non-crystalline In₄₅Te₂₃S₂₃Si₉ by ML-r2SCAN+rVV10 (remark: a learned potential made the glass) => energy of formation from the elements -0.33 eV atom⁻¹
monoclinic Ag₂CdSiSe₂S₂ in C2, monoclinic, F substituting for S by an ML model of the study of a defect (r2SCAN, against HSE06's band edges) (remark: further charges may be stable) => E_f(defect) at EF = (EV + EC)/2 for the most favorable chemical potentials 1.14 eV
TlPF6 in Pa-3 by ML-DFT-r2SCAN => static dielectric constant 9.0
monoclinic BaSrScBiO₆ in P2₁/c, monoclinic by ML-DFT-r2SCAN => electronic dielectric constant 4.55
MnSO4 in Pnma, (101) surface by an ML model of the study of adsorption in HSE06 (starting from r2SCAN's structures) => H₂O adsorption energy (HSE06) -0.96 eV
amorphous Si47Mg37Al16 oxide by ML-r2SCAN with HSE06's shift (remark: a learned potential made the glass; this method failed a lab check) => predicted optical band gap (Tauc) 5.94 eV
amorphous Lu0.7Ta0.3O1.8 on 4H-SiC by ML-r2SCAN with hybrid band edges (remark: a learned potential made the glass; this method failed a lab check) => electron tunneling barrier 0.38 eV
amorphous Ti34Zr25N24Na17 oxide by ML-r2SCAN+rVV10 (remark: a learned potential made the glass) => energy of formation from the elements -2.91 eV atom⁻¹